Formula, Method, Remark, Work of separation W_sep [J/m^2]
Fm-3m KF (100) grown on P-3m1 CaZn2P2 (0001), ML-r²SCAN+rVV10, this method failed a lab check, 0.46